- a-S83Sb10As7: ML-r2SCAN+D3 (remark: a learned potential made the glass) estimated band gap excluding tail states 1.9 eV
- MnTiO3F [P-1]: ML-r2SCAN+U G 72 GPa